Properties predicted by machine learning for materials that may not exist.

Formula  Symmetry  System  Theory  Remark  Transition level above valence band (+1/0) [eV]
tetragonal silver tetrafluoroaurate (AgAuF4)  I4/mcm, No. 140  Au on the Ag site (Au_Ag)  ML-HSE06  further charges may be stable  0.6
cubic Mg3BeTe4  P-43m, No. 215  Mg on the Te site (Mg_Te)  ML-r2SCAN+rVV10 with HSE06 band edges  further charges may be stable  1.8
Zn2Ti3O8  P4332  Al on Zn's site  ML-HSE06  further charges may be stable  4.1
cubic trihafnium tetranitride (Hf3N4)  I-43d, No. 220  Ta on the Hf site (Ta_Hf)  ML-r2SCAN with HSE06 band edges  further charges may be stable  1.9
monoclinic Be2Si2As3P  C2, No. 5  Nb on the Si site (Nb_Si)  ML-HSE06  further charges may be stable  0.3
tetragonal NaCuTe  I4_1md, No. 109  Te on the Na site (Te_Na)  ML-r2SCAN with HSE06 band edges  further charges may be stable  0.3
monoclinic Sr3W2O9  C2/c, No. 15  Sn on the O site (Sn_O)  ML-HSE06  further charges may be stable  3.4
Cu2HgSnS4  I-42m  La on Hg's site  ML-HSE06  further charges may be stable  0.7
orthorhombic Ca2ZrO4  Pbam, No. 55  Hf on the Zr site (Hf_Zr)  ML-HSE06  further charges may be stable  0.7
Ca5ZnO6  C2/m  Zn on Ca's site  ML-r2SCAN with HSE06 band edges  further charges may be stable  0.9
BeGeAsP  I212121  Ge vacancy  ML-HSE06  further charges may be stable  0.2
cubic strontium monoxide (SrO)  Fm-3m, No. 225  Y on the Sr site (Y_Sr)  ML-HSE06  further charges may be stable  4.9
monoclinic ScGa7N8  Cm, No. 8  O on the N site (O_N)  ML-r2SCAN with HSE06 band edges  further charges may be stable  3.4
orthorhombic MgZr2O5  Cmcm, No. 63  O vacancy (V_O)  ML-r2SCAN with HSE06 band edges  further charges may be stable  4.4
CaSiN2  Pbca  C on N's site  ML-HSE06  further charges may be stable  0.9
Mg2InSbN4  Pmn21  In on Mg's site  ML-HSE06  further charges may be stable  2.2